Estimates from a network trained on simulations

ML-r2SCAN predicts that Na2LaTlS4 (P2/m, No. 10) has a mean electron mass of 0.42 electron masses.
ML-r2SCAN gives VPd9Al2 (R-3m, No. 166) a plasma frequency of 3.05 eV.
ML-r2SCAN+rVV10 with HSE06 band edges predicts that a MoP(10-10) contact on TlBr(110) (remark: this method failed a lab check) has an electron barrier of 0.63 eV.
ML-r2SCAN with hybrid band edges gives amorphous Sc0.8Ho0.2O1.09N0.27 on top of Ga2AsP (remark: a learned potential made the glass; this method failed a lab check; 4f levels left out) an electron barrier of 1.24 eV.
ML-r2SCAN+rVV10 on a learned potential's paths predicts that cesium vacancy migration in CsYS2 (P63/mmc, No. 194) (ion charge: 1, path: the easiest) has a migration barrier of 0.52 eV.
ML-r2SCAN and r2SCAN+rVV10 predicts that Na3TcBr7 (Cm) has a static permittivity of 6.14.
ML-HSE06 gives S on Zn's site in ZnGaON (Pca21) (remark: further charges may be stable) a transition level above valence band (+1/0) of 1.42 eV.
ML-r2SCAN+rVV10 with HSE06 band edges gives a TaB2(10-11) contact on InF3(10-14) (remark: this method failed a lab check) an electron barrier of 1.12 eV.
ML-r2SCAN with HSE06 band edges gives a native arsenic interstitial in Rb8SnAs4P6 (F222, No. 22) (in the growth that favours it most) (remark: further charges may be stable) a formation energy with Fermi level in mid gap of 1.10 eV.
ML-r2SCAN with HSE06 band edges predicts that the HfRh3/AlGaN2(10-10) interface (remark: this method failed a lab check) has an electron barrier of 2.04 eV.
ML-r2SCAN+rVV10 with HSE06 band edges predicts that the La(001)/In2O3(0001) (corundum type) interface has an electron barrier of -0.74 eV.
ML-r2SCAN+rVV10 predicts that the (11-1) surface of K2NpGeTe4 (P2/c) has a surface energy of 0.33 J/m².
ML-r2SCAN gives a (100)-oriented BiIrSr surface (P213, No. 198) a surface energy of 0.71 J/m².
ML-r2SCAN+rVV10 gives GaS monolayer on a Ru(10-10) electrode a unrelaxed work of separation of 1.39 J/m².
ML-r2SCAN+rVV10 predicts that GaSn2Br5 (I4/mcm, No. 140) (remark: without LO-TO splitting) has a top optical phonon of 195 cm⁻¹.
ML-r2SCAN on a learned potential's paths predicts that cobalt interstitial migration in CaCo2P2 (I4/mmm, No. 139) (path: the easiest) has a migration barrier of 0.83 eV.
ML-HSE06 predicts that K12Pr10Se3S20 (P2, No. 3) (remark: 4f levels left out) has an estimated band gap of 1.49 eV.
ML-HSEsol predicts that Gd2YTa3O12 (P1) has a static permittivity of 27.8.
ML-r2SCAN with HSE06 band edges predicts that a lithium substitutional on calcium in fluorite CaF2 (remark: further charges may be stable) has a transition level above valence band (0/-1) of 2.35 eV.
ML-r2SCAN predicts that the neutral iridium vacancy in W3Ir (P63/mmc, No. 194) (Ir-rich) has a defect formation energy of 3.99 eV.
ML-HSE06 predicts that a (10-11)-oriented 6H-Ba3NiRu2O9 surface (from the bulk band edges) has an ionization potential of 5.26 eV.
ML-r2SCAN with HSE06 band edges gives a lithium substitutional on cadmium in Cd4OS3 (Pmn21, No. 31) (in the growth that favours it most) (remark: further charges may be stable) a formation energy with Fermi level in mid gap of 1.53 eV.
ML-r2SCAN gives the neutral niobium vacancy in Nb15Al3Sn2 (P-4m2, No. 115) (Nb-rich) a defect formation energy of 1.54 eV.
ML-r2SCAN predicts that Ta3Lu on amorphous ZrO2 (remark: a learned potential made the glass) has a unrelaxed work of separation of 4.03 J/m².
ML-PBEsol gives Hf2Cr3Co (C2/m, No. 12) a bulk modulus of 206 GPa.
ML-r2SCAN+U and HSE06 gives Zn5Co19O32 (R3m, No. 160) a static permittivity of 9.4.
ML-PBEsol predicts that a (101)-oriented CaNiRh2C surface (P4/mmm, No. 123) has a surface energy of 1.86 J/m².
ML-HSE06 predicts that amorphous Te67Sb13Si11Se9 (remark: a learned potential made the glass) has an estimated gap without tail states of 1.37 eV.
ML-r2SCAN+rVV10 predicts that MnV2Se2S4 (Pc, No. 7) has a bulk modulus of 41.3 GPa.
ML-r2SCAN+rVV10 gives amorphous Se46As40Sb14 (remark: a learned potential made the glass) a density of 4.76 g/cm³.
ML-r2SCAN predicts that a (20-1)-oriented Er3Al7Ge4 surface (C2/m, No. 12) has a work function of 4.01 eV.
ML-r2SCAN predicts that the neutral mercury vacancy in Cu2HgSiTe3S (Cm, No. 8) (Hg-rich) has a defect formation energy of 0.56 eV.